Estimates, from a fitted model

For each compound: ML-estimated bulk modulus K [GPa]; ML-estimated Debye temperature [K]
tellurium tetrabromide: 10.4, 113
Mn<sub>2.94</sub>Fe<sub>0.06</sub>Ir: 145, 382
CsEuBe<sub>4</sub>As<sub>4</sub>: 46.1, 285
CuH<sub>2</sub>WO<sub>5</sub>: 64, 360
BaNi<sub>1.89</sub>Co<sub>0.11</sub>P<sub>2</sub> (#139): 78, 318
CsNiH<sub>3</sub>: 18.6, 188
VGa: 145, 444
Li<sub>8</sub>B<sub>2</sub>Ga<sub>2</sub>Bi<sub>2</sub>O<sub>13</sub>: 72, 421
CoPbS<sub>3</sub>: 47.7, 229
Ho<sub>2</sub>Zr<sub>2</sub>O<sub>7</sub> (#227): 170, 514
Ga<sub>2</sub>CuTe<sub>4</sub> (#227): 39.6, 194
Cr<sub>0.01</sub>Co<sub>0.99</sub>S<sub>1.96</sub> (#205): 94, 455
CeGe16O44: 39.7, 342
Gd<sub>2</sub>Si<sub>2</sub>W<sub>2</sub>O<sub>11</sub>: 149, 444
PrGdO<sub>3</sub>: 139, 388
Ba<sub>5</sub>O<sub>2</sub>(TaO<sub>4</sub>)<sub>2</sub>: 87, 286
Ag<sub>5</sub>Si<sub>3</sub>: 99, 276
Nb<sub>2</sub>SnN: 188, 338
BaMg2As2: 44.8, 318
Te<sub>0.25</sub>W<sub>0.75</sub>: 145, 208
Co<sub>4</sub>Si: 205, 432
Pr<sub>2</sub>Co<sub>7</sub>P<sub>4</sub>: 152, 431
Zr<sub>4</sub>N<sub>3</sub>: 206, 510
Sr2Nd(CuO2)4: 116, 377